Machine-learning estimates, not calculations

Within surrogate r²SCAN+rVV10, NbRh₃ (110) (Pm3̄m) deposited on PdCoO₂ (011̄2) (R3̄m) is found to have a W_sep of 3.02 J m⁻².
a film of Ru (0001) on MoB₂ (101̄4) was studied in surrogate r²SCAN+rVV10 (remark: this method has passed no lab check, and failed one on pairs that react), where its W_sep equals 4.28 J m⁻².
Within surrogate r²SCAN+rVV10, Cs₂PbCl₆ (111) (Fm3̄m) deposited on HfS₂ (0001) (P3̄m1) is found to have a W_sep of 0.22 J m⁻².
SrPd₅ (101̄0) (P6/mmm) deposited on YbSi₂ (112̄1) (P6/mmm) was studied in surrogate r²SCAN+rVV10, where its W_sep equals 4.3 J m⁻².